Cu₁₅Cr₂₄Al₃₄Ca₃Ge₃ (P4mm) | ML-DFT-r2SCAN | phonon-limited resistivity at 300 K 50 μΩ cm
Os₂NiCa (Cmmm) | ML-DFT-r2SCAN | phonon-limited resistivity at 300 K 27.2 μΩ cm
AuPdSr₂As₂ (P6̄m2) | ML-PBEsol + spin-orbit coupling | phonon-limited resistivity at 300 K 21.8 μΩ cm
Ru₄PdIn₈Ti₃ (P2/c) | ML-DFT-r2SCAN | phonon-limited resistivity at 300 K 60 μΩ cm
MnHfSi (P6̄2m) | ML-DFT-r2SCAN | phonon-limited resistivity at 300 K 73 μΩ cm
WHf₁₃N₉ (Fm3̄m) | ML-DFT-r2SCAN | phonon-limited resistivity at 300 K 65 μΩ cm
Ti₆Se₃S₄ (P3₂) | ML-DFT-PBEsol | phonon-limited resistivity at 300 K 127 μΩ cm
Nb₃TiSb₂C₂ (Pmmn) | ML-DFT-PBEsol | phonon-limited resistivity at 300 K 31.5 μΩ cm
Hf₂C (Fd3̄m) | ML-DFT-r2SCAN | phonon-limited resistivity at 300 K 28.3 μΩ cm
NiMgGe₃ (Cmmm) | ML-DFT-r2SCAN | phonon-limited resistivity at 300 K 27.5 μΩ cm
Hf3Sn5 (Cmcm) | ML-DFT-r2SCAN | phonon-limited resistivity at 300 K 56 μΩ cm
Ti7Sn4 (Pm) | ML-PBEsol + spin-orbit coupling | phonon-limited resistivity at 300 K 157 μΩ cm